Values estimated by a neural network for known or invented materials.

At the ML-r2SCAN with HSE06 band edges level, In on the Lu site (In_Lu) in rhombohedral In24Sc7LuS48 in R3, #146 (in the growth that favours it most) (remark: further charges may be stable) shows a midgap formation energy of -0.11 eV.

According to an ML model of the study of a defect (r2SCAN, against HSE06's band edges), the S interstitial (S_i) in cubic ordered Cd0.25Zn0.75Se in P-43m, #215 (remark: further charges may be stable) has a ΔE_f of the defect at midgap under optimal growth conditions for its formation of 1.94 eV.

According to an ML model of the study of a defect (r2SCAN+rVV10, against HSE06's band edges), interstitial H in ScGeSe3 in P-31m (remark: further charges may be stable) has a ΔE_f of the defect at midgap under optimal growth conditions for its formation of 1.38 eV.

At the ML-r2SCAN+rVV10 with HSE06 band edges level, a Mg-site vacancy (V_Mg) in cubic ordered Mg0.75Zn0.25Te in P-43m, #215 (in the growth that favours it most) (remark: further charges may be stable) shows a midgap formation energy of 1.31 eV.

At the ML-r2SCAN with HSE06 band edges level, O vacancy in CsK2Ho(PO4)2 in P-3m1 (in the growth that favours it most) (remark: further charges may be stable) shows a midgap formation energy of 0.83 eV.

At the ML-r2SCAN+rVV10 with HSE06 band edges level, N replacing Se (N_Se) in monoclinic BeMg3Se4 in P2_1/m, #11 (in the growth that favours it most) (remark: further charges may be stable) shows a midgap formation energy of 1.68 eV.

At the ML-r2SCAN with HSE06 band edges level, W on the Lu site (W_Lu) in orthorhombic WLu2O6 in P2_12_12_1, #19 (in the growth that favours it most) (remark: further charges may be stable) shows a midgap formation energy of -1.22 eV.

According to an ML model of the study of a defect (r2SCAN+rVV10, against HSE06's band edges), B replacing C (B_C) in orthorhombic C3S2 in Cmce, #64 (remark: further charges may be stable) has a ΔE_f of the defect at midgap under optimal growth conditions for its formation of 1.11 eV.